crystal, space group, system, functional, remark, result
Ca2TaIn3GaN7, C2/c, -, ML-r2SCAN shifted to the HSE06 gap, -, birefringence value (Δn) at λ = 589 nm 0.148
Y3Sn4, Cmcm, -, ML-DFT (r2SCAN), -, imaginary part of the dielectric constant due to interband transitions at 2 eV 21.4
Zr₃Mn₅O₁₆, "Cm, No. 8", -, ML-r2SCAN+U, -, volume magnetization μ0M 0.087 T
Ce₃Er₄SbPt₄, "Imm2, No. 44", -, ML-DFT (r2SCAN), 4f moments left out, magnetic moment per atom 0.095 μB/atom
TiY₂O₅, "Pnma, No. 62", "oxygen interstitial, under the most favorable growth conditions for the defect", ML-r2SCAN with HSE06 band edges, further charges may be stable, formation energy at the VBM for charge state +1 1.17 eV
amorphous Sn70B19Li7P4 oxide, -, -, ML-r2SCAN+rVV10, a learned potential made the glass, mean bond length ⟨d⟩ 1.974 angstrom
Zn₁₂Au₇Sc₂, "P3̄, No. 147", -, ML-DFT (r2SCAN), -, Debye temperature θD 180 K
CuRbPS₃, "C2/m, No. 12", -, ML-r2SCAN+rVV10 shifted to the HSE06 gap, -, lowest photon energy with direct absorption coefficient α_dir ≥ 1 μm⁻¹ 2.99 eV
BiLi₃, "P6₃/mmc, No. 194", "(0001) slab, from the bulk band edges", ML-hybrid DFT (HSE06), -, electron affinity (EA) 2.37 eV
Ni₂TiAs₂, "P3̄m1, No. 164", -, ML-r2SCAN+rVV10, -, electronic density of states at the Fermi level N(EF) 0.68 per eV per atom
Pb₂PuY₂ICl₁₀, "C2/m, No. 12", -, ML-r2SCAN+rVV10, -, ΔE(VB1–VB2) 0.098 eV
FeBi₂₅O₃₉, "R3, No. 146", -, ML-r2SCAN+U, -, width of the largest phonon bandgap 39 cm-1